Estimated by a model fitted to DFT

{"compound": "diamond (C)", "system": "strontium–bismuth complex (Sr_C–Bi_C)", "method": "ML-estimated HSE06", "E_bind (EF at the VBM, positive if bound) [eV]": 2.45}
{"compound": "zinc-blende Si₀.₅Ge₀.₅", "space_group": "F-43m", "system": "germanium–aluminum complex (Geᵢ–Al_Si), modeled as an ordered alloy", "method": "estimated HSE06", "E_bind (EF at the CBM, positive if bound) [eV]": 0.25}
{"compound": "bixbyite In₂O₃", "system": "lithium–carbon complex (Li_In–C_O)", "method": "ML-HSE06", "E_bind (C_O[+6] + Li_In[-2] ⇌ (C_O–Li_In)[+4], positive if bound) [eV]": 5.24}
{"compound": "4H-CSi", "system": "titanium–nickel complex (Ti_Si–Ni_C)", "method": "ML-estimated HSE06", "E_bind (EF at midgap, positive if bound) [eV]": 0.82}
{"compound": "wurtzite OZn", "system": "oxygen–titanium complex (Oᵢ–Ti_Zn)", "method": "ML-HSE06", "E_bind (EF at midgap, positive if bound) [eV]": 0.3}
{"compound": "alpha-quartz O₂Si", "system": "tin–tin complex (Sn_Si–Sn_Si)", "method": "ML-predicted HSE06", "E_bind (EF at the VBM, positive if bound) [eV]": -0.09}
{"compound": "2H-Se₂W", "space_group": "P6₃/mmc", "system": "nickel–nitrogen complex (Niᵢ–N_Se)", "method": "surrogate HSE06", "E_bind (neutral pair from neutral constituents, positive if bound) [eV]": 1.23}
{"compound": "rhombohedral AlLaO₃", "system": "yttrium–germanium complex (Y_La–Ge_La)", "method": "ML-estimated HSE06", "E_bind (Ge_La[-1] + Y_La[0] ⇌ (Ge_La–Y_La)[-1], positive if bound) [eV]": 0.03}
{"compound": "ordered Hf₀.₅Zr₀.₅O₂", "space_group": "Pc", "system": "strontium–sodium complex (Sr_Hf–Na_Hf), modeled as an ordered alloy", "method": "ML-predicted HSE06", "E_bind (EF at the CBM, positive if bound) [eV]": -0.81}
{"compound": "cubic GaP", "system": "fluorine–tantalum complex (Fᵢ–Ta_Ga)", "method": "ML-estimated HSE06", "E_bind (EF at the VBM, positive if bound) [eV]": 0.27}
{"compound": "diamond cubic Si", "space_group": "Fd-3m", "system": "interstitial Cu next to interstitial Li", "method": "estimated HSE06", "E_bind (neutral pair from neutral constituents, positive if bound) [eV]": 0.41}
{"compound": "h-BN", "system": "lithium–gallium complex (Li_B–Ga_N)", "method": "ML-HSE06", "E_bind (Ga_N[0] + Li_B[-1] ⇌ (Ga_N–Li_B)[-1], positive if bound) [eV]": 3.97}